Estimates, from a fitted model

Columns: ML-estimated bulk modulus [GPa]; ML-estimated thermal conductivity κ [W/(m K)]; ML-estimated ΔH_f [eV per atom]; ML-estimated Young's modulus [GPa]; ML-estimated linear thermal expansion coefficient [ppm/°C]
RbBrCl2 = 9.9 0.56 -1.22 12.6 48.1
TeS = 17.0 1.91 0.00 32.5 27.9
ZnSnB4S8 = 48.8 2.18 -0.56 75 9.7
Mn5ZnCd2PdO14 = 154 3.04 -1.69 150 7.8
ScBAs6O18 = 53 3.60 -1.80 82 9.9
O8TiW2 = 79 3.70 -2.46 90 -8.1
BP0.98As0.02O4 = 53 17.4 -2.58 124 13.9
Al0.89B1.5Au0.5 = 168 43.0 -0.21 243 8.9
Sc2Ir2O7 = 222 6.7 -2.26 224 5.9
Ti0.99Mo0.01S2 = 45.1 5.9 -1.43 68 16.9
LuGe2 = 85 18.2 -0.62 121 13.7
TlAlTe2 = 23.0 0.61 -0.52 36.2 14.0
GeVO4 = 184 6.1 -2.22 268 7.6
EuBr3 = 23.8 1.14 -2.03 28.8 23.7
Rh0.73Mo0.27 = 281 35.9 -0.22 376 7.8
DyC4Ti2 = 182 15.6 -0.60 273 8.4
NdSnGe = 66 12.4 -0.73 94 14.5
ErBi0.94Ge1.06 = 72 9.0 -0.66 88 12.7
ZrFeSb = 118 9.2 -0.59 160 10.8
Sr2CrCo2Se2O2 (#139) = 71 2.09 -1.65 106 14.4
LiK3(CoO3)2 = 38.8 1.95 -1.50 44.1 23.4
Sr(CoAg3)4 = 99 30.7 0.11 93 17.5
Hg3Sb2 = 37.8 5.1 0.03 30.2 20.3
F18GeK4Mg2Pd3 = 48.1 1.62 -2.69 61 18.7